These calculated values have been blurred a little, so none is exact.

[approximate r²SCAN] The unrelaxed work of separation for AlPt on amorphous SiO2 (remark: a learned potential made the glass) is 0.52 J/m².
For a system consisting of the complex formed by a selenium substitutional on arsenic and an arsenic-on-gallium antisite in ZB GaAs, the approximate HSE06 binding energy (positive if they attract) (between neutral defects) is about 0.67 eV.
Method: approximate r2SCAN with HSE06 band edges; property: electron barrier; structure: the Y$_{3}$Si$_{5}$/Si (100) interface, with segregated Ag (remark: this method failed its lab check); value: 0.3 eV.
The electron barrier from the first layer into the second for the junction between HgZnTe (18.75% Hg) and Zn$_{0.25}$Cd$_{0.75}$Se$_{0.6875}$Te$_{0.3125}$ on Hg$_{0.1875}$Zn$_{0.8125}$Te(001), according to approximate HSE06+SOC, is about -0.70 eV.
Note that the approximate r2SCAN with hybrid band edges hole barrier for the a-Ga$_{2}$O$_{3}$/WSe$_{2}$ monolayer insulator-semiconductor interface (remark: a learned potential made the glass; this method failed its lab check) is about 3.82 eV.
If approximate r²SCAN is used for interstitial iron (Fe$_\text{i}$) diffusion in wurtzite AlN (doubly positive) (remark: At the highest saddle the closed shell isn't the lowest electronic state; If the spin changes on the way, to 4 unpaired electrons, the barrier in r2SCAN could be as low as 1.30 eV; In HSE06 the form with 4 unpaired electrons is 0.10 eV lower, and its own barrier is 1.11 eV; If the spin changes on the way, to 2 unpaired electrons, the barrier in r2SCAN in the smaller cell could be as low as 1.97 eV), the resulting migration barrier (within the (0 0 1) plane) is about 3.34 eV.
If you need the shift of the electron barrier for substitutional B on Si site 2 (1 Zr and 4 Si neighbors) in layer 2 of the a-Zr$_{0.50}$Si$_{0.50}$/Si interface (sample 2), approximate HSE06+SOC gives about 0.46 eV.
The entry for the a-Hf$_{0.8}$Y$_{0.2}$O$_{1.9}$/4H-SiC insulator-semiconductor interface (remark: a learned potential made the glass; this method failed a lab check: barrier for electrons) records the approximate r2SCAN with hybrid band edges electron barrier as about 0.8 eV.
For the upper bound on the migration barrier (in all three dimensions) for W migration by the interstitial mechanism in La2O3 (P-3m1, hexagonal, charge +2), the approximate r²SCAN value is about 3.08 eV.
Next is P4mm PbTiO3(100) on Pm-3m CsPbBr3(110), where approximate r2SCAN+rVV10 with HSE06 band edges puts the valence offset (film less substrate) at about -1.14 eV.
In the approximate HSE06+SOC description of the junction between GaAs and AlGaAs (93.75% Al) on Al$_{0.9375}$Ga$_{0.0625}$As(001), the electron barrier from the first layer into the second is 0.26 eV.
